{"compound": "Np5Be3Ga", "space_group": "P63mc", "method": "ML-DFT-r2SCAN", "remark": "without LO-TO splitting", "top optical phonon [cm⁻¹]": 406}
{"compound": "YUS3", "space_group": "Cmcm", "method": "ML-DFT-r2SCAN", "remark": "without LO-TO splitting", "top optical phonon [cm⁻¹]": 335}
{"compound": "Ta4Ti2Mn3O18", "space_group": "P42/mnm", "method": "ML-r2SCAN+U", "remark": "without LO-TO splitting", "top optical phonon [cm⁻¹]": 880}
{"compound": "ZrMo3", "space_group": "Pm-3m", "method": "ML-DFT-r2SCAN", "remark": "without LO-TO splitting", "top optical phonon [cm⁻¹]": 230}
{"compound": "Hf3Ge3O2", "space_group": "P4/mmm", "method": "ML-DFT-r2SCAN", "remark": "without LO-TO splitting", "top optical phonon [cm⁻¹]": 508}
{"compound": "LiMnCrO4", "space_group": "Cmcm", "method": "ML-r2SCAN+U", "remark": "without LO-TO splitting", "top optical phonon [cm⁻¹]": 754}
{"compound": "Pb3Ga3Ge2BO14", "space_group": "P321", "method": "ML-DFT-r2SCAN", "remark": "without LO-TO splitting", "top optical phonon [cm⁻¹]": 1012}
{"compound": "LaGaF6", "space_group": "R-3m", "method": "ML-DFT-r2SCAN", "remark": "without LO-TO splitting", "top optical phonon [cm⁻¹]": 576}
{"compound": "C34H26O4", "space_group": "P-1", "method": "ML-DFT-r2SCAN", "remark": "without LO-TO splitting", "top optical phonon [cm⁻¹]": 3193}
{"compound": "Ba17Zr2TiTe3O20", "space_group": "Cmmm", "method": "ML-DFT-r2SCAN", "remark": "without LO-TO splitting", "top optical phonon [cm⁻¹]": 674}
{"compound": "SrTh2Ta2VRu3O18", "space_group": "P3", "method": "ML-DFT-r2SCAN", "remark": "without LO-TO splitting", "top optical phonon [cm⁻¹]": 815}
{"compound": "ZnAl5O8", "space_group": "F-43m", "method": "ML-DFT-r2SCAN", "remark": "without LO-TO splitting", "top optical phonon [cm⁻¹]": 760}
{"compound": "YPt2Al2", "space_group": "I4/mmm", "method": "ML-DFT-r2SCAN", "remark": "without LO-TO splitting", "top optical phonon [cm⁻¹]": 348}
{"compound": "Si5O2N2", "space_group": "P21", "method": "ML-DFT-r2SCAN", "remark": "without LO-TO splitting", "top optical phonon [cm⁻¹]": 944}
{"compound": "Ag2MgGeS4", "space_group": "I-4", "method": "ML-DFT-r2SCAN", "remark": "without LO-TO splitting", "top optical phonon [cm⁻¹]": 380}
{"compound": "Rb3Zn4In3GeTe11", "space_group": "P-1", "method": "ML-DFT-r2SCAN", "remark": "without LO-TO splitting", "top optical phonon [cm⁻¹]": 213}
{"compound": "Tl3InS6", "space_group": "P63mc", "method": "ML-r2SCAN+rVV10", "remark": "without LO-TO splitting", "top optical phonon [cm⁻¹]": 333}
{"compound": "Ca3Sb2Te2O4", "space_group": "R-3m", "method": "ML-r2SCAN+rVV10", "remark": "without LO-TO splitting", "top optical phonon [cm⁻¹]": 579}
{"compound": "Li2GeS3", "space_group": "Cmc21", "method": "ML-DFT-r2SCAN", "remark": "without LO-TO splitting", "top optical phonon [cm⁻¹]": 451}
{"compound": "LiBC6H3F5", "space_group": "R-3m", "method": "ML-r2SCAN+rVV10", "remark": "without LO-TO splitting", "top optical phonon [cm⁻¹]": 2829}
{"compound": "CaAgPO4", "space_group": "Cmcm", "method": "ML-DFT-r2SCAN", "remark": "without LO-TO splitting", "top optical phonon [cm⁻¹]": 1060}
{"compound": "La2TiO5", "space_group": "Cmcm", "method": "ML-DFT-r2SCAN", "remark": "without LO-TO splitting", "top optical phonon [cm⁻¹]": 745}
{"compound": "Rb2Li6Be3Cd3S10", "space_group": "P-3m1", "method": "ML-HSEsol", "remark": "without LO-TO splitting", "top optical phonon [cm⁻¹]": 675}
{"compound": "Sr6FeP5", "space_group": "P63/mcm", "method": "ML-DFT-r2SCAN", "remark": "without LO-TO splitting", "top optical phonon [cm⁻¹]": 340}